Machine-learning estimates, not calculations

At the estimated r²SCAN+rVV10 level, a cubic Cu₃TaS₄(100)/tetragonal SrMoO₄(001) stack shows a work of separation (WoS) of 0.8 J/m2.

At the estimated r²SCAN+rVV10 level, R-3m Ti5Al2C3(0001) on Fm-3m ThN(100) shows a work of separation (WoS) of 2.3 J/m2.

At the estimated r²SCAN+rVV10 level, a tetragonal TaMoN(001)/tetragonal BaHI(001) stack (remark: this method failed a lab check: work of separation) shows a work of separation (WoS) of 0.4 J/m2.

According to estimated r²SCAN+rVV10, P63/mmc Hf3Al3C5(0001) on P-3m1 NiTe2(0001) has a work of separation (WoS) of 1.8 J/m2.

At the estimated r²SCAN+rVV10 level, a hexagonal WN(0001)/α-SnWO₄(010) stack (remark: this method failed a lab check: work of separation) shows a work of separation (WoS) of 1.4 J/m2.

At the estimated r²SCAN+rVV10 level, a cubic CoAl(100)/hexagonal Nb₃S₄(101̄0) stack shows a work of separation (WoS) of 2.9 J/m2.

According to estimated r²SCAN+rVV10, a hexagonal Mn₅Ge₃(101̄0)/CsCl-type TbZn(100) stack has a work of separation (WoS) of 3.1 J/m2.

According to estimated r²SCAN+rVV10, an orthorhombic Ag₃Sn(100)/rhombohedral RbSmO₂(0001) stack (remark: this method failed a lab check: work of separation) has a work of separation (WoS) of 0.4 J/m2.

According to estimated r²SCAN+rVV10, the Y(0001)/NaTaO₃(010) interface (remark: this method failed a lab check: a work of adhesion's change between two substrates) has an interfacial cleavage energy of 1.3 J/m2.

According to estimated r²SCAN+rVV10, a cubic Ca(100)/L12 VIr₃(111) stack has a work of separation (WoS) of 2.7 J/m2.

At the estimated r²SCAN+rVV10 level, a face-centered cubic Ag(111)/hexagonal Pt₂Ge(101̄1) stack shows a work of separation (WoS) of 2.4 J/m2.

According to estimated r²SCAN+rVV10, a tetragonal TiSb₂(101)/cubic TiIr₃(110) stack has a work of separation (WoS) of 3.6 J/m2.

At the estimated r²SCAN+rVV10 level, the Ir(001)/CaTiO₃(100) interface (remark: this method failed a lab check: a work of adhesion's change between two substrates) shows an interfacial cleavage energy of 1.7 J/m2.

At the estimated r²SCAN+rVV10 level, a tetragonal YB₄(100)/tetragonal Y₂BiO₂(101) stack shows a work of separation (WoS) of 2.5 J/m2.

At the estimated r²SCAN+rVV10 level, an orthorhombic Cu₂GeTe₃(010)/cubic NaF(100) stack (remark: this method failed a lab check: work of separation) shows a work of separation (WoS) of 0.2 J/m2.

At the estimated r²SCAN+rVV10 level, a cubic MgAg(110)/hexagonal MgB₂(101̄1) stack shows a work of separation (WoS) of 1.8 J/m2.